{"compound": "Hf4N5", "space_group": "I4/m, No. 87", "method": "ML-r²SCAN", "predicted energy gap [eV]": 0.00}
{"compound": "SnCaSr2Te4(012) surface", "space_group": "P2/m, No. 10", "system": "from the bulk band edges", "method": "ML-r2SCAN+rVV10", "ionization energy [eV]": 4.39}